# Output of a DFT surrogate (not first-principles results)

Calculations on YCo7Mg3 (I4/mmm) with ML-r²SCAN yield a formation energy from the elements of 0.0 eV per atom.
Calculations on Ag2VO2(AsO4) (C2/m) with ML-r²SCAN yield a high-frequency dielectric constant ε∞ (r2SCAN) of 4.7.
Calculations on LaAgTeS (R-3m) with ML-r2SCAN+rVV10 (remark: without LO-TO splitting) yield a highest optical phonon frequency at Γ of 253 cm⁻¹.
Calculations on hydrogen at an interstitial site (H(i)) in ordered Hf0.5Ti0.5O2 (I4_1/a) with ML-HSE (remark: further charges may be stable) yield a (0/−) level relative to the valence band maximum of 4.5 eV.